ML-r²SCAN gives Sc₇Fe₃Ge₄Rh₆ (Imm2) a plasma frequency ωp of 1.83 eV.
ML-r²SCAN predicts that Ti2NiIr (Fm-3m) has a plasma frequency ωp of 4.26 eV.
ML-r²SCAN predicts that Cu₄SrSbAsP (P4/mbm) has a plasma frequency ωp of 4.32 eV.
ML-r²SCAN predicts that Ni2AuSi4 (R-3m) has a plasma frequency ωp of 5.92 eV.
ML-r²SCAN predicts that SrZn6In5Au8 (P-3) has a plasma frequency ωp of 4.98 eV.
ML-r²SCAN predicts that Al₄CrSi₂ (Cmcm) has a plasma frequency ωp of 2.91 eV.
ML-r²SCAN predicts that Sr5Mg2In (Pbam) has a plasma frequency ωp of 2.02 eV.
ML-r²SCAN gives Au₆MgY (C2/m) a plasma frequency ωp of 5.44 eV.